Machine-learning estimates, not calculations

LaCd(111) on hexagonal MoS<sub>2</sub>(0001) was studied in estimated r2SCAN+rVV10 (remark: this method failed a lab check: work of separation), where its work of separation (WoS) equals 1.3 J m-2. TiO(20-1) on AuI(001) was studied in estimated r2SCAN+rVV10 (remark: this method failed a lab check: work of separation), where its work of separation (WoS) equals 1.2 J m-2. P4/mmm TiAl(110) on I-42m Cu2CdSnS4(001) was studied in estimated r2SCAN+rVV10 (remark: this method failed a lab check: work of separation), where its work of separation (WoS) equals 2 J m-2. P63/mmc BaNiO3(11-20) on P3121 BeF2(10-10) was studied in estimated r2SCAN+rVV10, where its work of separation (WoS) equals 1.5 J m-2. Within estimated r2SCAN+rVV10, Sc<sub>5</sub>Si<sub>3</sub>(0001) on SrF<sub>2</sub>(111) (remark: this method failed a lab check: work of separation) is found to have a work of separation (WoS) of 0.8 J m-2. Fd-3m ScNi2(100) on P4/mmm NbIr(101) was studied in estimated r2SCAN+rVV10, where its work of separation (WoS) equals 4.2 J m-2. Within estimated r2SCAN+rVV10, Ag(001) on NiGe(011) (MnP structure) (remark: this method has passed no lab check, and failed one on pairs that react) is found to have an interfacial cleavage energy of 2 J m-2. Within estimated r2SCAN+rVV10, Pm-3m PdCu3(110) on F-43m InP(110) (remark: this method failed a lab check: work of separation) is found to have a work of separation (WoS) of 2.1 J m-2. AgMg(110) on TiSi(210) (FeB structure) was studied in estimated r2SCAN+rVV10 (remark: this method has passed no lab check, and failed one on pairs that react), where its interfacial cleavage energy equals 2 J m-2. Within estimated r2SCAN+rVV10, PrMg(100) on SrBr<sub>2</sub>(001) (remark: this method failed a lab check: work of separation) is found to have a work of separation (WoS) of 0.7 J m-2. I4/mmm Ba2HfS4(001) on I-4 ZnAl2Se4(100) was studied in estimated r2SCAN+rVV10, where its work of separation (WoS) equals 0.2 J m-2. Within estimated r2SCAN+rVV10, Fm-3m Co2FeAl(110) on Pm-3m YAg(100) is found to have a work of separation (WoS) of 3.3 J m-2. Within estimated r2SCAN+rVV10, Ba<sub>2</sub>MgWO<sub>6</sub>(100) on ZnGa<sub>2</sub>O<sub>4</sub>(100) is found to have a work of separation (WoS) of 2 J m-2. CaO<sub>2</sub>(001) on CsPbF<sub>3</sub>(100) was studied in estimated r2SCAN+rVV10, where its work of separation (WoS) equals 0.7 J m-2. Within estimated r2SCAN+rVV10, IrGe<sub>4</sub>(10-11) on WB(001) is found to have a work of separation (WoS) of 2.4 J m-2. Within estimated r2SCAN+rVV10, Sn(110) on InN(10-10) (remark: this method failed a lab check: work of separation) is found to have a work of separation (WoS) of 1.6 J m-2.